# Learned estimates of DFT results for real and hypothetical materials

Q: What does ML-r²SCAN+rVV10 give for BaAg2SnSe4 (Ama2, no. 40)?
A: The effective mass of holes in the c direction is 0.90 m_0.

Task: estimate the ML-DFT (r2SCAN) result for AgMg2InTe4 (I-4, no. 82).
Answer: effective mass of holes in the c direction 0.77 m_0

Q: What does ML-r²SCAN+U give for Sb2(HPO3)F2 (Pnma, no. 62)?
A: The effective mass of holes in the c direction is 2.86 m_0.

Task: estimate the ML-DFT (r2SCAN) result for KCe2N3 (Immm, no. 71).
Answer: effective mass of holes in the c direction 3.7 m_0

Q: What does ML-r²SCAN+rVV10 give for Si6H12O (Pc)?
A: The effective mass of holes in the c direction is 3.2 m_0.

Q: What does ML-DFT (r2SCAN) give for YGaO3 (I4/mcm, no. 140)?
A: The effective mass of holes in the c direction is 1.32 m_0.

Task: estimate the ML-r²SCAN+rVV10 result for Li2CdTeS (P3m1, no. 156).
Answer: effective mass of holes in the c direction 7.5 m_0

Task: estimate the ML-DFT (r2SCAN) result for YMgNpO6 (P-31c, no. 163).
Answer: effective mass of holes in the c direction 2.45 m_0

Q: What does ML-DFT (r2SCAN) give for cesium orthotitanate (I-4, no. 82)?
A: The effective mass of holes in the c direction is 7.5 m_0.

Q: What does ML-DFT (r2SCAN) give for NaLi3P10H10 (Fmmm, no. 69)?
A: The effective mass of holes in the c direction is 1.81 m_0.

Task: estimate the ML-DFT (r2SCAN) result for AgZnAlF6 (P-31c, no. 163).
Answer: effective mass of holes in the c direction 5.6 m_0

Task: estimate the ML-r²SCAN+rVV10 result for Cs3YAs2 (Ibam).
Answer: effective mass of holes in the c direction 0.50 m_0